# Approximate values from a learned model for materials that may not exist (not first-principles results)

compound, symmetry, case, method, remark, result
film of MoN(101̄0) on NdHg(100), -, -, ML-r2SCAN+rVV10, this method failed a lab check, work of separation 3.25 J/m²
amorphous As₆₂Nb₃₈, -, -, ML-r2SCAN+rVV10, a learned potential made the glass, density 6.47 g/cm³
tetragonal CaMg₃SiN₄, "I4₁/a, No. 88", Mg-site Mn, ML-r2SCAN with HSE06 band edges, further charges may be stable, transition level above valence band (0/-1) 3.47 eV
orthorhombic ZnMgVO₄, "Cmcm, No. 63", antisite vanadium on the Mg sublattice, ML-r2SCAN with HSE06 band edges, further charges may be stable, transition level above valence band (+1/0) 2.05 eV
Sc3BiO6, R-3, -, ML-r2SCAN, without LO-TO splitting, highest zone-center phonon 652 cm-1
triclinic Li₅Ni₅P₁₂S₁₈O₁₈, "P1̄, No. 2", -, ML-r2SCAN, -, predicted band gap 0.11 eV
amorphous Zn₀.₅₈Si₀.₄₂O₁.₄₂, -, -, ML-r2SCAN+rVV10, a learned potential made the glass, density 3.90 g/cm³
monoclinic Cs₄Hg₃ZnIn₂Ga₂S₁₂(001), "C2/c, No. 15", -, ML-r2SCAN, -, ionization potential 4.73 eV
orthorhombic SrLa₂Cu₂Au, "Cmmm, No. 65", -, ML-r2SCAN, -, formation energy -0.33 eV/atom
orthorhombic Pt₂Sc₃, "Pbcn, No. 60", "neutral vacancy on the Sc sublattice, Sc-rich growth conditions", ML-r2SCAN, -, formation energy 2.31 eV
monoclinic AlHfF₇, "P2/c, No. 13", -, ML-PBEsol+U, -, static dielectric constant 7.0
GaAs/AlAs0.75Sb0.25 on InP(001), -, -, ML-HSE06+SOC, this method failed a lab check, hole barrier from the first layer into the second 0.36 eV